{"compound": "orthorhombic Sr3BeO4", "space_group": "Pbcm", "method": "ML-r2SCAN+rVV10", "electron effective mass [electron masses]": 0.53}
{"compound": "monoclinic ScMgNiGa2Pd10", "space_group": "C2/m", "method": "ML-DFT (r2SCAN)", "bulk modulus [GPa]": 158}
{"compound": "amorphous Sn0.5Ge0.34Si0.16O2", "method": "ML-r2SCAN+rVV10", "remark": "a learned potential made the glass", "Young's modulus [GPa]": 84}
{"compound": "Ba(OH)Br", "space_group": "Pnma", "method": "ML-DFT (r2SCAN)", "electronic permittivity": 3.02}
{"compound": "InAlP (In fraction 0.25)/GaP, strained to GaAs (001)", "method": "ML-HSE06 + SOC", "remark": "this method failed a lab check", "hole barrier from the first layer into the second [eV]": -0.53}
{"compound": "C16H12K2O6", "space_group": "P21/c", "system": "N on O's site", "method": "ML-r2SCAN+rVV10 with HSE06 band edges", "remark": "further charges may be stable", "transition level above valence band (+1/0) [eV]": 0.38}
{"compound": "tetragonal HfMoTa2Si2", "space_group": "I4mm", "method": "ML-DFT (r2SCAN)", "plasma frequency [eV]": 3.67}
{"compound": "amorphous As32Se46Te22", "method": "ML-r2SCAN+rVV10", "remark": "a learned potential made the glass", "density [g/cm³]": 4.77}
{"compound": "cubic SrTe", "space_group": "Fm-3m", "system": "(110) surface, from the bulk band edges", "method": "ML-r2SCAN+rVV10", "ionization energy [eV]": 4.74}
{"compound": "Y5Sn3 on AlN(10-10)", "method": "ML-r2SCAN with HSE06 band edges", "remark": "this method failed a lab check", "electron barrier [eV]": 2.34}
{"compound": "AuCo2Al9", "space_group": "P6/mmm", "system": "Au migration by the vacancy mechanism, path: the easiest", "method": "ML-r2SCAN on a learned potential's paths", "migration barrier [eV]": 2.15}
{"compound": "AlSeO4·2H2O", "space_group": "Pccn", "method": "ML-hybrid DFT (HSE06)", "predicted band gap [eV]": 5.99}
{"compound": "orthorhombic Tc3YAl2Si3", "space_group": "Pmmn", "method": "ML-HSEsol", "predicted band gap [eV]": 0.49}
{"compound": "amorphous Ge0.17Si0.2Se0.43S0.2", "method": "ML-r2SCAN+D3", "remark": "a learned potential made the glass", "predicted gap without tail states [eV]": 2.15}
{"compound": "W3Rh/ZrO2 gate stack, with 7 interfacial O atoms per nm²", "method": "ML-DFT (r2SCAN)", "remark": "a learned potential made the glass; this method failed a lab check", "effective work function [eV]": 4.65}
{"compound": "Bi3PS3", "space_group": "P21/m", "method": "ML-r2SCAN+D4", "formation energy [eV per atom]": -0.24}
{"compound": "GdB2/6H-SiC(0001) stack", "method": "ML-r2SCAN with HSE06 band edges", "remark": "this method failed a lab check; 4f levels left out", "electron barrier [eV]": 1.05}
{"compound": "orthorhombic Mg3Cd5Te7Se", "space_group": "Cmcm", "method": "ML-HSEsol", "formation energy [eV per atom]": -0.74}
{"compound": "tetragonal Cr5Ga5Fe18Rh12", "space_group": "I4mm", "system": "(100) surface", "method": "ML-DFT (r2SCAN)", "work function [eV]": 4.63}
{"compound": "LaTe(100) [Fm-3m]/Co2Si(101) [Pnma] stack", "method": "ML-r2SCAN+rVV10", "remark": "this method failed a lab check", "work of separation [J/m²]": 2.31}
{"compound": "tetragonal AuLaGe2Se4", "space_group": "I-42m", "method": "ML-HSE06+D3", "electronic permittivity": 12.2}
{"compound": "tetragonal Sn", "space_group": "I4_1/amd", "system": "isolated Ba solute atom", "method": "ML-DFT (r2SCAN)", "heat of solution from its element [eV]": -1.16}
{"compound": "rhombohedral Ba3Mn2O7", "space_group": "R-3m", "method": "ML-GW (G0W0 from r2SCAN)", "predicted band gap [eV]": 3.71}
{"compound": "monoclinic C14H13PZn", "space_group": "P2_1", "method": "ML-r2SCAN+rVV10", "hole mass [m_e]": 6.5}
{"compound": "trigonal InFeIrO6", "space_group": "P-31c", "method": "ML-DFT (r2SCAN)", "remark": "without LO-TO splitting", "highest zone-center phonon [cm⁻¹]": 709}
{"compound": "monoclinic Mg2Ag2Al", "space_group": "C2/m", "method": "ML-DFT (r2SCAN)", "plasma frequency [eV]": 6.48}
{"compound": "amorphous Ge0.1As0.24Sb0.13Te0.4Se0.13", "method": "ML-hybrid DFT (HSE06)", "remark": "a learned potential made the glass", "predicted gap without tail states [eV]": 1.47}
{"compound": "monoclinic Be3In2As4", "space_group": "C2/c", "system": "beryllium vacancy diffusion, ion charge: 2, path: the easiest", "method": "ML-r2SCAN+rVV10 on a learned potential's paths", "migration barrier [eV]": 1.39}
{"compound": "Sc5Te4", "space_group": "I4/m", "system": "(110) surface", "method": "ML-RPBE", "adsorption energy of H by RPBE [eV]": -0.62}
{"compound": "AlAs/SiGe (Ge fraction 0.71875), strained to GaAs (110)", "method": "ML-HSE06 + SOC", "remark": "this method failed a lab check", "electron barrier from the first layer into the second [eV]": -0.03}
{"compound": "TlTaSe3", "space_group": "I213", "method": "ML-r2SCAN+rVV10", "formation energy [eV per atom]": -0.73}
{"compound": "Mg2Er/BAs(001) stack", "method": "ML-DFT (r2SCAN)", "interface energy [J/m²]": -0.61}